Properties predicted by machine learning for real and hypothetical materials (not simulated directly).

Ca<sub>0.5</sub>Pb<sub>0.5</sub>ZrO<sub>3</sub>/Ba<sub>0.5</sub>Ca<sub>0.5</sub>Zr<sub>0.75</sub>Ge<sub>0.25</sub>O<sub>3</sub> interface, strained to GdScO<sub>3</sub> (001) | an ML model of a dielectric-dependent hybrid with spin–orbit coupling (remark: this method failed a lab check) | conduction band offset ΔE<sub>c</sub> (positive if lower in Ca<sub>0.5</sub>Pb<sub>0.5</sub>ZrO<sub>3</sub>): -0.13 eV
W<sub>4</sub>LaP<sub>5</sub> (I4/m, No. 87), (001) slab | ML-r2SCAN | surface energy: 1.13 J/m²
Cu<sub>3</sub>Au(111) on top of ZrN(110) | ML-r2SCAN+rVV10 (remark: this method failed a lab check) | interfacial cleavage energy: 2.79 J/m²
LiH<sub>11</sub>C<sub>11</sub>Cl<sub>2</sub>O<sub>7</sub> (P-3, No. 147) | ML-r2SCAN+rVV10 | estimated band-gap energy: 3.12 eV
Pb<sub>4</sub>BiSbO (Cmcm, No. 63) | ML-r2SCAN+rVV10 (remark: without LO-TO splitting) | highest phonon wavenumber at q = 0 (without LO–TO splitting): 343 cm^-1
In<sub>0.125</sub>Ga<sub>0.875</sub>P/GaAs<sub>0.8125</sub>P<sub>0.1875</sub> interface, strained to GaAs (001) | ML-HSE06 with spin–orbit coupling (remark: this method failed a lab check) | valence band offset ΔE<sub>v</sub> (positive if lower in GaAs<sub>0.8125</sub>P<sub>0.1875</sub>): -0.27 eV
Be<sub>6</sub>Ga<sub>2</sub>Se<sub>9</sub> (P-4n2, No. 118), (100) slab | ML-r2SCAN | surface energy: 0.51 J/m²
amorphous Hf60W33La7 oxide | ML-r2SCAN+rVV10 (remark: a learned potential made the glass) | density: 7.64 g/cc
BaAgAsS<sub>3</sub> (P2<sub>1</sub>3, No. 198), (111) slab, from the bulk band edges | ML-r2SCAN | ionization potential: 5.45 eV
Ta<sub>2</sub>WO<sub>8</sub> (Cmmm, No. 65) | ML-r2SCAN | low-frequency dielectric constant: 67
CaMgNbO<sub>4</sub>F (C2/c, No. 15), Co<sub>Mg</sub> defect, at the defect's most favorable μ limit | ML-r2SCAN with HSE06 band edges (remark: further charges may be stable) | defect formation energy at mid-gap: 0.36 eV
amorphous Zn61Al30Ga9 oxide | ML-r2SCAN+rVV10 (remark: a learned potential made the glass) | energy of formation ΔE<sub>f</sub>: -2.15 eV per atom